{"formula": "interface between AuSn and Ge(001)", "xc": "ML-r2SCAN with HSE06 band edges", "remark": "this method failed a lab check", "electron injection barrier [eV]": 0.65}
{"formula": "ZrMo2 on GaP(001)", "xc": "ML-r2SCAN with HSE06 band edges", "remark": "this method failed a lab check", "electron injection barrier [eV]": 1.01}
{"formula": "interface between PdGa and H-terminated diamond(111)", "xc": "ML-r2SCAN with HSE06 band edges", "remark": "this method failed a lab check", "electron injection barrier [eV]": 4.80}
{"formula": "interface between NbIr3 and AlGaSb2(001)", "xc": "ML-r2SCAN with HSE06 band edges", "remark": "this method failed a lab check", "electron injection barrier [eV]": 0.58}